ThH2Se (space group #59), selenium-on-hydrogen antisite (SeH) | ML-HSE06 (remark: further charges may be stable) | transition level above valence band (+1/0) 1.6 eV
Ag4P2S7 (space group #15), substitutional arsenic on the sulfur site (AsS) | ML-r2SCAN with HSE06 band edges (remark: further charges may be stable) | transition level above valence band (+1/0) 0.3 eV
HgCd2S3 (space group #9), substitutional silver on the mercury site (AgHg) | ML-r2SCAN+rVV10 with HSE06 band edges (remark: further charges may be stable) | transition level above valence band (+1/0) 0.2 eV
Ba3ZnPtO6 (space group R-3c), N on O's site | ML-HSE06 (remark: further charges may be stable) | transition level above valence band (+1/0) 0.8 eV
SrCuScSe3 (space group #11), substitutional fluorine on the selenium site (FSe) | ML-r2SCAN with HSE06 band edges (remark: further charges may be stable) | transition level above valence band (+1/0) 1.3 eV
CuAl3As2Se2 (space group P-4m2), Ni on Cu's site | ML-HSE06 (remark: further charges may be stable) | transition level above valence band (+1/0) 0.6 eV
MoO3 (space group #11), substitutional nitrogen on the oxygen site (NO) | ML-HSE06 (remark: further charges may be stable) | transition level above valence band (+1/0) 1.4 eV
SrHfN2 (space group #166), lithium at an interstitial site (Li_i) | ML-HSE06 (remark: further charges may be stable) | transition level above valence band (+1/0) 1.2 eV
AgVO3 (space group #8), substitutional chlorine on the oxygen site (Cl_O) | ML-HSE06 (remark: further charges may be stable) | transition level above valence band (+1/0) 1.1 eV
CoGa2S4 (space group #121), sulfur-on-cobalt antisite (SCo) | ML-HSE06 (remark: further charges may be stable) | transition level above valence band (+1/0) 0.6 eV
ordered Sc0.25Al0.75N (space group #8), nitrogen self-interstitial (N_i) | ML-HSE06 (remark: further charges may be stable) | transition level above valence band (+1/0) 1.7 eV
ordered K0.5Na1.5CuAs (space group #6), arsenic-on-potassium antisite (AsK) | ML-HSE06 (remark: further charges may be stable) | transition level above valence band (+1/0) 0.3 eV